Wherever a method is named below, the value is a machine-learned estimate of what it would give, not a calculation or measurement. Some random noise has been added.

Turning to PdCu3 on Si(111) with an extra Mn atom between lattice sites at the interface (remark: an idealized interface), the ML-predicted r2SCAN segregation energy (best interface site versus semiconductor bulk, negative values favour pile-up) amounts to -1.4 eV.
The ML-predicted r2SCAN value of the interfacial dopant segregation energy for HfRh3 on Si(110) with an extra B atom between lattice sites at the interface (remark: an idealized interface) is -4.3 eV.
The segregation energy (negative when the best interface site is more stable than a site inside the semiconductor) that ML-predicted r2SCAN assigns to N at a site normally held by Si at the boundary between SiGe(110) and a film of TaB2 (AlB2 type) (remark: an idealized interface) is -2.5 eV.
ML-predicted r2SCAN | the O interstitial placed at the amorphous Dy0.9Si0.1O1.55-on-SiGe(001) interface (remark: an idealized interface; a learned potential made the glass) | minimum segregation energy (interface minus semiconductor interior, at the most favourable site) | -1.23 eV
Within ML-predicted r2SCAN, the interface segregation energy for a single Au interstitial at the interface of V3Pd (relaxed from COD 1523039) on Si(111) (remark: an idealized interface) comes to about -3.1 eV.
We report the ML-predicted r2SCAN segregation energy (minimum dopant energy over interface sites minus its energy within the semiconductor) for an interstitial Nb atom at the interface that Si(001) forms with NbCrN (remark: an idealized interface) as -2.6 eV.
At the ML-predicted r2SCAN level, the interface segregation energy (referenced to the dopant inside the semiconductor, negative if the best interface site attracts it) for F at an interstitial site located at the Si(111)/VN boundary (remark: an idealized interface) is -1.4 eV.
Property: dopant segregation energy (best interface site relative to the semiconductor interior, negative if the interface is preferred); system: one Zn atom in place of a host Ge atom at the junction of Li and Ge(110) (remark: an idealized interface); ML-predicted r2SCAN value: -1.4 eV.
Our ML-predicted r2SCAN estimate of the dopant segregation energy (best interface site relative to the semiconductor interior, negative if the interface is preferred) for one B atom in place of a host Si atom located at the Si(001)/Ta2Ni boundary (remark: an idealized interface) is -0.6 eV.
Going by ML-predicted r2SCAN, the interfacial segregation energy (energy at the preferred interface site, taking the semiconductor interior as zero) for the Co interstitial at the interface of Ge(110) with an overlayer of Mo (bcc) (remark: an idealized interface) should be -3.02 eV.
